Machine-learning estimates, not calculations

Q: What does ML-estimated r2SCAN+rVV10 give for a film of C11b TaNi2 (112) on NaCl-type KI (100) (remark: this method failed a lab check: work of separation)?
A: The work of separation is 0.5 J m⁻².

Task: estimate the ML-estimated r2SCAN+rVV10 result for a film of cubic TiPtGe (100) on tetragonal SnO (001).
Answer: work of separation 1.2 J m⁻²

Q: What does ML-estimated r2SCAN+rVV10 give for a film of fcc Cu (100) on spinel ZnCr2O4 (100) (remark: this method failed a lab check: work of separation)?
A: The work of separation is 2 J m⁻².

Q: What does ML-estimated r2SCAN+rVV10 give for a film of orthorhombic perovskite YScO3 (110) on α-B6O (0001)?
A: The work of separation is 3 J m⁻².

Task: estimate the ML-estimated r2SCAN+rVV10 result for P4/mmm CoPt(100) on Cmc21 SrBi2Ta2O9(100) (remark: this method failed a lab check: work of separation).
Answer: work of separation 2.1 J m⁻²

Q: What does ML-estimated r2SCAN+rVV10 give for a film of FeB-type ZrGe (010) on β-DyH2 (110)?
A: The work of separation is 2 J m⁻².

Q: What does ML-estimated r2SCAN+rVV10 give for a film of cubic YMg (111) on cubic ScPd3 (111)?
A: The work of separation is 3 J m⁻².

Task: estimate the ML-estimated r2SCAN+rVV10 result for a film of orthorhombic Ca2Si (001) on rhombohedral KNdTe2 (0001).
Answer: work of separation 0.6 J m⁻²

Q: What does ML-estimated r2SCAN+rVV10 give for a film of β-Li3Sb (100) on B1 MgO (100)?
A: The work of separation is 0.7 J m⁻².

Task: estimate the ML-estimated r2SCAN+rVV10 result for a film of tetragonal CrO2 (110) on cubic MgAg (110).
Answer: work of separation 2.4 J m⁻²

Q: What does ML-estimated r2SCAN+rVV10 give for Fd-3m YIr2(110) on Cmcm Ta3N5(001) (remark: this method failed a lab check: work of separation)?
A: The work of separation is 2.6 J m⁻².

Q: What does ML-estimated r2SCAN+rVV10 give for a film of tetragonal HfSiS (001) on cubic NiMnSb (111)?
A: The work of separation is 1.3 J m⁻².

Q: What does ML-estimated r2SCAN+rVV10 give for I4/mmm NbPd3(101) on Cmce Ga(100)?
A: The work of separation is 3.5 J m⁻².

Q: What does ML-estimated r2SCAN+rVV10 give for P63/mmc Ti2AlN(0001) on Fd-3m MgCu2(100)?
A: The work of separation is 3.7 J m⁻².

Q: What does ML-estimated r2SCAN+rVV10 give for a film of tetragonal BiOBr (001) on rhombohedral Sr2NBr (10-11)?
A: The work of separation is 0.4 J m⁻².

Task: estimate the ML-estimated r2SCAN+rVV10 result for a film of cubic ZrO2 (110) on grossite CaAl4O7 (110).
Answer: work of separation 2.1 J m⁻²

Task: estimate the ML-estimated r2SCAN+rVV10 result for a film of B1 MgO (100) on cubic KMgF3 (100).
Answer: work of separation 0.6 J m⁻²

Task: estimate the ML-estimated r2SCAN+rVV10 result for a film of cubic Ir (110) on cubic LaPt2 (110).
Answer: work of separation 4.7 J m⁻²

Q: What does ML-estimated r2SCAN+rVV10 give for a film of Cu3Au-type VIr3 (111) on L12 ScRh3 (111)?
A: The work of separation is 5.6 J m⁻².

Q: What does ML-estimated r2SCAN+rVV10 give for a film of hexagonal PbI2 (0001) [4H polytype] on rhombohedral RbLuSe2 (10-14)?
A: The work of separation is 0.2 J m⁻².

Q: What does ML-estimated r2SCAN+rVV10 give for a film of MAX-phase V2GaC (0001) on body-centered cubic Na (100)?
A: The work of separation is 1.5 J m⁻².

Q: What does ML-estimated r2SCAN+rVV10 give for a film of rhombohedral RbLaS2 (0001) on cubic GaP (111)B?
A: The work of separation is 0.6 J m⁻².

Q: What does ML-estimated r2SCAN+rVV10 give for a film of hexagonal MoSe2 (0001) on cubic ZnTe (111)A?
A: The work of separation is 0.3 J m⁻².

Task: estimate the ML-estimated r2SCAN+rVV10 result for P4/mmm FeNi(100) on I41/amd Mo2N(001).
Answer: work of separation 3.6 J m⁻²